{"formula": "Ba2Sc6In3", "sg": "#189", "xc": "ML-r2SCAN meta-GGA", "absorption of a small sphere in water (400 to 700 nm) [μm²/μm³]": 20.8}
{"formula": "In2Co2Bi6Mo4Pt5", "sg": "#6", "xc": "ML-r2SCAN meta-GGA", "absorption of a small sphere in water (400 to 700 nm) [μm²/μm³]": 10.2}
{"formula": "Ti2RhCuAl2", "sg": "C2", "xc": "ML-r2SCAN meta-GGA", "absorption of a small sphere in water (400 to 700 nm) [μm²/μm³]": 16.1}
{"formula": "Mg3IrGa3Ge2", "sg": "#189", "xc": "ML-r2SCAN meta-GGA", "absorption of a small sphere in water (400 to 700 nm) [μm²/μm³]": 10.8}
{"formula": "SrPt2ZnPd", "sg": "I-4m2", "xc": "ML-r2SCAN meta-GGA", "absorption of a small sphere in water (400 to 700 nm) [μm²/μm³]": 16.9}
{"formula": "Li3ZrAu4", "sg": "#215", "xc": "ML-r²SCAN+rVV10", "absorption of a small sphere in water (400 to 700 nm) [μm²/μm³]": 26.5}
{"formula": "Ca2Ti3In6Ga42Ag4", "sg": "#123", "xc": "ML-r2SCAN meta-GGA", "absorption of a small sphere in water (400 to 700 nm) [μm²/μm³]": 7.10}
{"formula": "CrWRu2", "sg": "#225", "xc": "ML-r2SCAN meta-GGA", "absorption of a small sphere in water (400 to 700 nm) [μm²/μm³]": 7.10}